ML-DFT-r2SCAN predicts that amorphous Si82Lu18 oxide (remark: a learned potential made the glass) has a total dielectric constant (electronic + ionic) of 5.3. ML-DFT-r2SCAN gives amorphous Si61B39 oxynitride with 40% N (remark: a learned potential made the glass) a total dielectric constant (electronic + ionic) of 4.9. ML-DFT-r2SCAN gives amorphous N35Ti34La21Ba10 oxide (remark: a learned potential made the glass) a total dielectric constant (electronic + ionic) of 18. ML-DFT-r2SCAN gives amorphous (Al₀.₈₆Bi₀.₁₄)₂O₃ (remark: a learned potential made the glass) a total dielectric constant (electronic + ionic) of 11. ML-DFT-r2SCAN gives amorphous Se-Sb-Te (34 at.% Sb and 27 at.% Te, balance Se) (remark: a learned potential made the glass) a total dielectric constant (electronic + ionic) of 36. ML-DFT-r2SCAN gives amorphous La61Al21Mo18 oxynitride with 50% N (remark: a learned potential made the glass) a total dielectric constant (electronic + ionic) of 24. ML-DFT-r2SCAN predicts that amorphous barium silicon boron oxide (Ba₀.₄₇Si₀.₃₆B₀.₁₇O₁.₄₄₅) (remark: a learned potential made the glass) has a total dielectric constant (electronic + ionic) of 10. ML-DFT-r2SCAN gives amorphous Si85B12Ba3 oxide (remark: a learned potential made the glass) a total dielectric constant (electronic + ionic) of 4.1. ML-DFT-r2SCAN predicts that amorphous Ge80Ti11Zr9 oxide (remark: a learned potential made the glass) has a total dielectric constant (electronic + ionic) of 7.3. ML-DFT-r2SCAN predicts that non-crystalline (In2O3)0.266(WO3)0.342(GeO2)0.266(SiO2)0.127 (remark: a learned potential made the glass) has a total dielectric constant (electronic + ionic) of 11. ML-DFT-r2SCAN predicts that amorphous Si67Al33 oxynitride with 18% N (remark: a learned potential made the glass) has a total dielectric constant (electronic + ionic) of 5.9. ML-DFT-r2SCAN gives amorphous lanthanum zirconium strontium oxide (La₀.₄₇Zr₀.₂₉Sr₀.₂₄O₁.₅₂₅) (remark: a learned potential made the glass) a total dielectric constant (electronic + ionic) of 22. ML-DFT-r2SCAN gives amorphous Sb37Ge23Zn22Ga18 oxide (remark: a learned potential made the glass) a total dielectric constant (electronic + ionic) of 12. ML-DFT-r2SCAN predicts that amorphous silicon lanthanum boron oxide (Si₀.₇₂La₀.₁₄B₀.₁₄O₁.₈₆) (remark: a learned potential made the glass) has a total dielectric constant (electronic + ionic) of 6.0. ML-DFT-r2SCAN predicts that amorphous (Ti₀.₄₉Zr₀.₄₄Hf₀.₀₇)O₂ (remark: a learned potential made the glass) has a total dielectric constant (electronic + ionic) of 26. ML-DFT-r2SCAN predicts that amorphous B48Ga26Zr26 oxide (remark: a learned potential made the glass) has a total dielectric constant (electronic + ionic) of 10.